Predictions of a model fitted to DFT for known or invented materials

Task: estimate the ML-r2SCAN result for K1 Na1 O12 Te4 W1 [Amm2].
Answer: CBM effective mass 1.57 m_0